Estimated by a model fitted to DFT

1. ScPt (110) (Pm-3m) on TiO2 (101) (I41/amd): ML-predicted r2SCAN+rVV10 (remark: this method failed a lab check: work of separation) W_sep 1.72 J/m^2
2. R3m BaTiO3(11-20) on P42/mnm SnO2(100): ML-predicted r2SCAN+rVV10 W_sep 1.5 J/m^2
3. Al (111) bonded to N-ended TaN (10−12) (tungsten carbide type): ML-predicted r2SCAN+rVV10 (remark: this method has passed no lab check, and failed one on pairs that react) W_sep 2.53 J/m^2
4. I41md NbAs(101) on I4/mmm SrGa4(101): ML-predicted r2SCAN+rVV10 W_sep 2.11 J/m^2
5. HfTe3 (001) (P21/m) on Hf5Ge3 (10-11) (P63/mcm): ML-predicted r2SCAN+rVV10 W_sep 1.97 J/m^2
6. PrMg (100) (Pm-3m) on ZrGe (010) (Pnma): ML-predicted r2SCAN+rVV10 W_sep 2.27 J/m^2
7. Cu (100) (Fm-3m) on Co2Si (100) (Pnma): ML-predicted r2SCAN+rVV10 W_sep 3.78 J/m^2
8. Ti3B4 (001) (Immm) on MgB2 (10-10) (P6/mmm): ML-predicted r2SCAN+rVV10 W_sep 5.28 J/m^2